Machine-learning estimates, not calculations

We ran ML-estimated r2SCAN+rVV10 on P4mm BaTiO3(110) on Pm-3m SrTiO3(110) and found that its ideal work of separation (W_sep) is 3.03 J/m^2.
We ran ML-estimated r2SCAN+rVV10 on the rhombohedral RbLuSe2 (0001)/trigonal SrMg2N2 (0001) interface and found that its ideal work of separation (W_sep) is 0.19 J/m^2.
We ran ML-estimated r2SCAN+rVV10 on the hexagonal Re (10-11)/hexagonal PtSb (10-10) interface and found that its ideal work of separation (W_sep) is 2.88 J/m^2.
When the cubic HfMo2 (110)/tetragonal FePt (001) interface is calculated with ML-estimated r2SCAN+rVV10, the ideal work of separation (W_sep) is 4.8 J/m^2.
We ran ML-estimated r2SCAN+rVV10 on the cubic ScNi2 (111)/orthorhombic CrB (111) interface and found that its ideal work of separation (W_sep) is 4.48 J/m^2.
When the cubic ErMg (111)/trigonal ZrS2 (0001) interface is calculated with ML-estimated r2SCAN+rVV10 (remark: this method failed a lab check: work of separation), the ideal work of separation (W_sep) is 2.22 J/m^2.
We ran ML-estimated r2SCAN+rVV10 on W (110)/NaCl (110) (remark: this method failed a lab check: a work of adhesion's change between two substrates) and found that its separation work is 0.64 J/m^2.
When the tetragonal VNi3 (101)/cubic Ni3Si (111) interface is calculated with ML-estimated r2SCAN+rVV10, the ideal work of separation (W_sep) is 4.71 J/m^2.
We ran ML-estimated r2SCAN+rVV10 on the cubic VN (100)/cubic Ti2C (100) interface and found that its ideal work of separation (W_sep) is 2.27 J/m^2.
When Ga(010) on MoN(0001) (δ-MoN structure) is calculated with ML-estimated r2SCAN+rVV10 (remark: this method has passed no lab check, and failed one on pairs that react), the separation work is 2.15 J/m^2.
We ran ML-estimated r2SCAN+rVV10 on Pt (111)/Ta2C (01−11) (remark: this method has passed no lab check, and failed one on pairs that react) and found that its separation work is 4.69 J/m^2.
We ran ML-estimated r2SCAN+rVV10 on the orthorhombic Ni3B (001)/monoclinic ZnV2O6 (001) interface (remark: this method failed a lab check: work of separation) and found that its ideal work of separation (W_sep) is 1.65 J/m^2.